Estimates, from a fitted model

In ErNi0.96As0.03Sb0.97 the ML-estimated band gap E_g is 0.04 electron volts at room temperature.